Rough figures, taken from calculations and perturbed at random

approximate HSE06 hybrid DFT run on baddeleyite-type hafnium(IV) oxide, yttrium on the hafnium site adjacent to yttrium on the hafnium site finished: pairing energy (energy released on pairing) for neutral pair from neutral constituents = 0.13 eV
approximate HSE06 hybrid DFT run on α-quartz silicon(IV) oxide, carbon on the silicon site adjacent to the copper interstitial (remark: C_Si–Cu_i can rearrange into a lower defect) finished: pairing energy (energy released on pairing) for p-type limit, EF = Ev = -0.17 eV
approximate HSE06 hybrid DFT run on elemental silicon, substitutional gold adjacent to substitutional gallium finished: pairing energy (energy released on pairing) for neutral pair from neutral constituents = 2.15 eV
approximate HSE06 hybrid DFT run on sapphire (aluminum(III) oxide), calcium on the aluminum site adjacent to the copper interstitial (remark: the host may rearrange around Ca_Al–Cu_i(-2); the host may rearrange around Cu_i(-1)) finished: pairing energy (energy released on pairing) for n-type limit, EF = Ec = -0.18 eV
approximate HSE06 hybrid DFT run on beta-gallium sesquioxide [C2/m], oxygen monovacancy adjacent to the hydrogen interstitial (remark: the atom fills the vacancy) finished: pairing energy (energy released on pairing) for neutral pair from neutral constituents = 0.77 eV
approximate HSE06 hybrid DFT run on 4H-SiC [P63mc], Cl on C's site next to a vacancy of C (remark: Cl_C–v_C(+4) may not be converged) finished: pairing energy (energy released on pairing) for Cl_C (q = +3) + V_C (q = +1) -> (Cl_C–V_C) (q = +4) = -0.52 eV
approximate HSE06 hybrid DFT run on c-diindium trioxide, tungsten on the indium site adjacent to an oxygen self-interstitial finished: pairing energy (energy released on pairing) for n-type limit, EF = Ec = 3.12 eV
approximate HSE06 hybrid DFT run on monoclinic zirconium(IV) oxide, nitrogen on the oxygen site adjacent to titanium on the zirconium site (remark: N_O–Ti_Zr(+5) may not be converged) finished: pairing energy (energy released on pairing) for N_O (q = +5) + Ti_Zr (q = 0) -> (N_O–Ti_Zr) (q = +5) = 0.86 eV
approximate HSE06 hybrid DFT run on wurtzite GaN [P63mc], Mg on Ga's site next to interstitial Li finished: pairing energy (energy released on pairing) for Mg_Ga (q = -1) + Li_i (q = +1) -> (Mg_Ga–Li_i) (q = 0) = 0.52 eV
approximate HSE06 hybrid DFT run on h-boron nitride, magnesium on the boron site adjacent to a nitrogen antisite on the boron site finished: pairing energy (energy released on pairing) for neutral pair from neutral constituents = 1.85 eV